Crystal	Space group	System	Method	Remark	Result
(SiO2)0.699(La2O3)0.205(BaO)0.096 glass	-	-	ML-r2SCAN+rVV10	a learned potential made the glass	ρ 4.22 g/cm3
La2Ru2PdNb	Cm, No. 8	-	ML-r²SCAN	-	rigidity modulus 24.0 GPa
AgMoAl2S4	I-42m, No. 121	Mg(Al) defect	ML-r2SCAN with HSE06 band edges	further charges may be stable	trap level E_t − E_v (0/1−) 0.39 eV
Hf2Pd2AlSb	I-42d, No. 122	Mn(Sb) defect	ML-HSE	further charges may be stable	trap level E_t − E_v (0/1−) 0.07 eV
RaTi3S2O12	P-1, No. 2	temperature: 300	ML-r²SCAN	-	mean κ_lat at 300 K with no phonon–isotope scattering (r2SCAN phonon BTE) 2.06 W/(m K)
Ce4CoRe3Sb2	R-3m	-	ML-r²SCAN	-	rigidity modulus 36.0 GPa
MgEr/SiGe(001) interface	-	-	ML-r²SCAN	-	interfacial energy -1.16 J/m²
Fr2HgO2	R-3m	-	ML-r²SCAN	-	total (electronic + ionic) dielectric constant 7.3